- CsNbSc2O6 (Pmn2_1, #31): ML-r2SCAN meta-GGA largest harvesting figure 1.92 GPa
- Mg2(PO4)Br (Pna2_1, #33): ML-r2SCAN meta-GGA largest harvesting figure 5.47 GPa
- YGeBO5 (P-421m): ML-r2SCAN meta-GGA largest harvesting figure 1.11 GPa
- sodalite-type Sr4Al6O12S: ML-r2SCAN meta-GGA largest harvesting figure 4.53 GPa
- V2Ir2GaSb (I-42d, #122): ML-r2SCAN meta-GGA largest harvesting figure 6.93 GPa
- Zn3Ga2Te6 (R3, #146): ML-r²SCAN+rVV10 and r²SCAN largest harvesting figure 0.04 GPa
- MnCo2I4O6F6 (R3, #146): ML-r²SCAN+U and HSE06 largest harvesting figure 0.63 GPa
- ordered W0.5Mo0.5S3 (Amm2, #38): ML-r2SCAN meta-GGA largest harvesting figure 0.27 GPa
- LaSnF3 (C2, #5): ML-r2SCAN meta-GGA largest harvesting figure 3.23 GPa
- LiCo2TaS4 (P-42m, #111): ML-r2SCAN meta-GGA largest harvesting figure 0.45 GPa
- Hg3AsSe4Br (P6_3mc, #186): ML-r²SCAN+rVV10 and r²SCAN largest harvesting figure 0.02 GPa
- CdIn2SnAs4 (I-42m, #121): ML-r²SCAN+rVV10 and r²SCAN largest harvesting figure 0.03 GPa
- SrTaVO6 (P3, #143): ML-r2SCAN meta-GGA largest harvesting figure 2.17 GPa
- BaHgGeSe4 (Ama2, #40): ML-r²SCAN+rVV10 and r²SCAN largest harvesting figure 0.36 GPa
- SnSrS2 (Pmc2_1, #26): ML-r²SCAN+rVV10 and r²SCAN largest harvesting figure 1.15 GPa
- LaBi3In4O12 (Pm, #6): ML-r2SCAN meta-GGA largest harvesting figure 10.35 GPa
- MnAl2Se3S (P1, #1): ML-r²SCAN+rVV10 and r²SCAN largest harvesting figure 0.54 GPa
- Ag2HgOH2 (Cmc2_1, #36): ML-r²SCAN+rVV10 and r²SCAN largest harvesting figure 1.08 GPa
- KMg(CO3)F (P-62m): ML-r2SCAN meta-GGA largest harvesting figure 0.76 GPa
- NiV3O8 (P1, #1): ML-r²SCAN+U and HSE06 largest harvesting figure 3.56 GPa
- SrCdNiWO6 (Pc, #7): ML-r²SCAN+U and HSE06 largest harvesting figure 1.69 GPa
- InP3O8 (P1, #1): ML-r²SCAN+U and HSE06 largest harvesting figure 4.39 GPa
- MgNb2O4 (Pm): ML-r2SCAN meta-GGA largest harvesting figure 6.62 GPa
- Ca2(PO4)Cl (Pna2_1, #33): ML-r2SCAN meta-GGA largest harvesting figure 2.15 GPa
- LaRhBiO6 (P312, #149): ML-PBEsol+U largest harvesting figure 1.83 GPa
- Cu2Ag10Hg3I10O5 (Cmc21): ML-r²SCAN+rVV10 and r²SCAN largest harvesting figure 0.47 GPa
- ordered Mg0.5Hg0.5O (Pna2_1, #33): ML-r2SCAN meta-GGA largest harvesting figure 7.97 GPa
- Na3Dy(CO3)3 (Ama2): ML-r²SCAN and HSE06 largest harvesting figure 1.49 GPa
- PtAs2S6 (C2): ML-r²SCAN+rVV10 and r²SCAN largest harvesting figure 0.54 GPa
- AlTa3(PO4)6 (R3, #146): ML-r2SCAN meta-GGA largest harvesting figure 0.25 GPa
- YHfBO5 (P3_1, #144): ML-r2SCAN meta-GGA largest harvesting figure 3.23 GPa
- Fe3Ag7O14 (Cc): ML-r²SCAN+U and HSE06 largest harvesting figure 0.69 GPa